{"formula": "Sr6SiO8", "sg": "Fm-3m, #225", "xc": "ML-HSE06 hybrid DFT", "predicted band gap [eV]": 3.46}
{"formula": "SbCrF5", "sg": "Immm, #71", "xc": "ML-HSE06 hybrid DFT", "predicted band gap [eV]": 2.97}
{"formula": "K2USnSe4", "sg": "P4/ncc, #130", "xc": "ML-HSE06 with spin-orbit coupling", "predicted band gap [eV]": 1.36}
{"formula": "Na2TlInSe4", "sg": "P1", "xc": "ML-HSE06 hybrid DFT", "predicted band gap [eV]": 1.88}